# Values estimated by a neural network

We ran ML-r2SCAN shifted to the HSE06 gap on Rb2Pd3PtSe6 (space group R-3m) and found that its direct absorption edge (α = 10 μm⁻¹) is 2.0 eV. We ran ML-r2SCAN+rVV10 on Y<sub>4</sub>GeTe<sub>7</sub> (space group P-3m1, #164) and found that its lateral contraction ratio ν is 0.25. When InTa<sub>5</sub>Nb<sub>8</sub> (space group C2/m, #12) is calculated with ML-r²SCAN, the V/N is 18 A^3/atom. We ran ML-r2SCAN+U on Fe<sub>2</sub>O<sub>3</sub>F (space group Imma, #74) and found that its bandwidth of hyperbolic dispersion is 0.08 eV. When rhombohedral IrBiAg2La2Ba2 (space group R-3m, #166) is calculated with ML-r²SCAN, the C<sub>44</sub> is 18 GPa. We ran ML-r2SCAN+rVV10 shifted to the HSE06 gap on Ba<sub>2</sub>GeSe<sub>3</sub> (space group C2/c, #15) and found that its direct absorption edge (α = 10 μm⁻¹) is 3.0 eV. We ran ML-r2SCAN+rVV10 on YAcSe<sub>3</sub> (space group P2<sub>1</sub>/m, #11) and found that its energy spacing of the two uppermost valence bands is 0.28 eV. When Mg<sub>2</sub>TaIrO<sub>6</sub> (space group C2/m, #12) is calculated with ML-r²SCAN, the logarithmic volume derivative of the magnetic moment is 0.3.